Predictions of a model fitted to DFT for materials that may not exist (not calculations):

ML-r²SCAN run on Fe5Nb5Mo2 (space group C2/m), (311) slab finished: E_vac − EF = 4.48 eV